These notes report only estimates from a machine-learned model of what the named methods would give, not calculations or measurements. Some random noise has been added.

The predicted segregation energy per dopant atom for Pt on SiGe(110) with one Au atom in an interstitial position at the interface (remark: an idealized interface), using ML-r2SCAN, is -3.0 eV.
For Au(111) in contact with V-ended cubic perovskite-type SrVO3(001) across an interface containing 4.6 atoms/nm² of O (remark: not checked against measurements), the relaxed work of separation (impurity left on the energetically preferred surface) at the ML-r2SCAN level of theory is 0.10 J/m2.
ML-HSE06 predicts the defect-defect binding energy for a single Sn atom replacing Si and Sn on a host lattice site on neighbouring sites in Si (remark: all defects neutral) to be 0.1 eV.
Estimated pair binding energy for an interstitial Au atom and a single Ag interstitial on neighbouring sites in SrTiO3 (I4/mcm) (remark: all defects neutral) (ML-HSE06): about 1.8 eV.
